* Cr in Ta at 650 K: ML-DFT-r2SCAN ΔG_seg (bulk → GB) -0.62 eV
* Ag2ZnGeTe4 in No. 82, temperature: 300: ML-DFT-r2SCAN isotopically pure average lattice thermal conductivity at 300 K (r2SCAN, BTE) 1.36 W m-1 K-1
* Bi(0001) on BeAl2O4(100) (olivine structure): ML-r2SCAN+rVV10 (remark: this method failed a lab check) work of interfacial separation per unit area 0.57 J/m²
* Pb(001) bonded to fluorite-structured ThO2(110): ML-r2SCAN+rVV10 with HSE06 band edges n-type barrier height 3.17 eV
* Al2O3 covered by largely disordered Tc3Sr, with 7 interfacial O atoms per nm²: ML-DFT-r2SCAN (remark: a learned potential made the glass) W_sep (unrelaxed) 2.65 J/m²
* Na2MoC8N8 in No. 92: ML-DFT-HSE06 high-frequency dielectric constant ε_∞ 2.30
* Nb2Ga in No. 139, (105) facet: ML-DFT-r2SCAN surface energy per unit area 2.21 J/m²
* a-Si0.206C0.794:H (37 at.% H, mass density 1.779 g cm⁻³): ML-r2SCAN+rVV10 (remark: a learned potential made the glass) formation energy E_f 0.19 eV atom⁻¹
* LaRh(010) on SrN2O6(100): ML-r2SCAN+rVV10 with HSE06 band edges (remark: this method failed a lab check) n-type barrier height 0.62 eV
* O-terminated diamond(001) contacted by CuSe2: ML-DFT-r2SCAN interfacial energy -0.70 J/m²
* Co(10-10)/single-layer PtS2: ML-r2SCAN+rVV10 with HSE06 band edges (remark: this method failed a lab check) n-type barrier height 1.31 eV
* CsLiCdH4 in No. 11: ML-DFT-r2SCAN formation energy from the elements -0.24 eV atom⁻¹
* LaSm2Th4N7 in No. 194: ML-DFT-r2SCAN formation energy from the elements -1.69 eV atom⁻¹
* Pd2AuSn4 in No. 166, (01-12) facet: ML-DFT-r2SCAN surface energy per unit area 0.76 J/m²
* Cu2HgO4 in No. 141: ML-DFT-HSE06 high-frequency dielectric constant ε_∞ 6.20
* Hf2In2AlC4 in No. 194, (21-30) facet: ML-BEEF-vdW, on RPBE's structures H adsorption energy (BEEF-vdW) -0.76 eV